Surrogate-model predictions

At the surrogate HSE06 level, a single K interstitial immediately neighbouring a single Ga atom replacing Si in silicon shows a binding energy (positive if they attract) (Ga_Si(-1) + K_i(+1) → Ga_Si–K_i(0)) of 0.6 eV.
According to estimated HSE06, the 1NN complex of F at an interstitial site with a single Sr atom replacing Zn in zinc-blende ZnTe has an energy gain upon Sr_Zn(0) + F_i(+1) → Sr_Zn–F_i(+1) of 0.35 eV.
At the surrogate HSE06 level, the -1 state of N atom at an interstitial site in HfO2 (Pca21) (polar orthorhombic) shows a hopping barrier for long-range diffusion of 1.03 eV.
According to ML-predicted HSE06, niobium at an aluminum site beside substitutional iron on the aluminum sublattice in wurtzite AlN has a binding energy of the complex formed via Fe_Al(-1) + Nb_Al(+1) → Fe_Al–Nb_Al(0) of 1.06 eV.
At the ML-estimated HSE06 level, a nearest-neighbor pair of molybdenum on the gallium site and an indium atom occupying a gallium site in β-Ga2O3 shows an energy lowering upon pairing, In_Ga(0) + Mo_Ga(+1) → In_Ga–Mo_Ga(+1) of -0.01 eV.
At the surrogate HSE06 level, the Ge_Al-I_O complex in sapphire (Al2O3) (remark: shallow levels aren't counted) shows a 0/-2 level relative to the VBM of 7.02 eV.
According to surrogate HSE06, an extra H atom between lattice sites adjacent to Fe substituting for B in zinc-blende BN has a neutral-state association energy of 2.51 eV.
At the ML-estimated HSE06 level, Ba on Zr's site next to Mo on Zr's site in monoclinic ZrO2 (P21/c) (remark: shallow levels aren't counted) shows a ε(0/-1) − E_V of 3.21 eV.
At the ML-estimated HSE06 level, the Ca_La-La_O pair in hexagonal La2O3 (remark: shallow levels aren't counted) shows a +4/+2 thermodynamic level (from VBM) of 2.58 eV.
At the ML-estimated HSE06 level, the nearest-neighbour pair of Re at a site normally held by Al and substitutional Sb on the Al site in rhombohedral LaAlO3 shows a defect-pair binding energy for Re_Al(-1) + Sb_Al(0) → Re_Al–Sb_Al(-1) of 0.3 eV.
According to estimated r2SCAN, lutetium migration by the vacancy mechanism in In2O3 (Ia-3) (bixbyite, on In's site, paired with a vacancy of In, charge -3) has a migration barrier of 2.53 eV.
According to surrogate HSE06, B on Hf's site next to C on Hf's site in HfZrO4 (Pc) (an ordered alloy) has a charge-conserving binding energy for B_Hf(-1) + C_Hf(0) → B_Hf–C_Hf(-1) of 1.02 eV.
According to ML-predicted HSE06, a complex of the F interstitial and one K atom in place of a host C atom at nearest-neighbour separation in 4H-SiC (remark: shallow levels aren't counted) has a transition level below conduction band (0/-1) of 1.28 eV.
At the ML-r2SCAN level, vacancy-assisted Ga on Ni sites (with V_Ni) in NiSi2 (fluorite-type) shows a migration barrier of 3.39 eV.
According to ML-HSE06, a complex of strontium at a gallium site and the nitrogen vacancy in α-GaN (remark: shallow levels aren't counted) has a transition level below conduction band (+2/0) of 2.16 eV.
At the surrogate HSE06 level, the Be_i defect directly beside the F_i defect in SiGe, ordered as zinc blende (the real alloy is random) shows a binding energy (positive if they attract) (Fermi level at the valence band's top) of 0.47 eV.
According to ML-predicted HSE06, substitutional O on the P sublattice beside substitutional Al on the Ga sublattice in zinc-blende GaP has a binding energy (positive if they attract) (between neutral defects) of 0.41 eV.
At the ML-estimated r2SCAN level, substitutional La on the Y sublattice diffusing with a Y vacancy in the -3 charge state in YOF (R-3m) (rhombohedral) shows a kinetic barrier to long-range diffusion of 3.11 eV.
According to ML-estimated r2SCAN, the S interstitial, q = +2 in LiTaO3 (rhombohedral) has an activation energy for migration of 1.36 eV.
According to estimated HSE06, a K interstitial beside an As atom occupying a C site in cubic diamond (C) (remark: shallow levels aren't counted) has a thermodynamic charge transition level (+2/+1) from the valence band of 3.52 eV.
According to estimated HSE06, Ba at a Hf site paired with F substituting for O in hafnon, HfSiO4 has a reaction energy gain for Ba_Hf(+1) + F_O(+1) → Ba_Hf–F_O(+2) of 0.5 eV.
According to surrogate HSE06, the Al_Si-Be_Si complex in sinoite (Si2N2O) (remark: shallow levels aren't counted) has a transition level for -2/-3 relative to the VBM of 3.05 eV.
According to ML-HSE06, an extra Ga atom between lattice sites with the Nb-on-Zn substitution as its nearest neighbour in crystalline InGaZnO4, with Ga and Zn ordered in rows (remark: shallow levels aren't counted) has a transition level above valence band (+4/+3) of 2 eV.
According to estimated HSE06, the Ag_Si-Li_i pair in α-quartz SiO2 (remark: shallow levels aren't counted) has a thermodynamic charge transition level (0/-1) from the valence band of 2.15 eV.
According to ML-predicted HSE06, a nearest-neighbor pair of antimony replacing a germanium atom and chlorine in place of one germanium atom in diamond-cubic Ge (remark: shallow levels aren't counted) has a thermodynamic charge transition level (+1/0) from the valence band of 0.46 eV.
According to ML-estimated HSE06, the Cu_Ge-Si_O pair in rutile GeO2 (remark: shallow levels aren't counted) has a -1/-2 level, VBM-referenced of 3.46 eV.
At the surrogate r2SCAN level, S_As–V_As pair in charge state 0 in GaAs (zinc-blende) shows a rate-limiting migration barrier of 2.55 eV.
According to ML-estimated HSE06, F on As's site next to interstitial Cl in zinc-blende AlAs has a pair binding energy at total charge +1 of 2.15 eV.
According to ML-predicted HSE06, Hf interstitial carrying total charge +2 in Y3Al5O12 (Ia-3d) (garnet) has a hopping barrier for long-range diffusion of 1.48 eV.
At the ML-HSE06 level, a single Ti atom replacing Be directly beside the F interstitial in wurtzite BeO (P63mc) shows a binding energy of the pair in charge state +2 of 0.35 eV.
At the surrogate HSE06 level, a nearest-neighbor pair of a Ni_i interstitial and a Sc_Mo substitution in 2H-MoS2 (P63/mmc) (remark: shallow levels aren't counted) shows a 0/-1 level, VBM-referenced of 0.16 eV.
According to surrogate HSE06, the Al_Ca-F_Ca complex in fluorite CaF2 (remark: shallow levels aren't counted) has a +3/+2 charge-state transition energy above the VBM of 1.73 eV.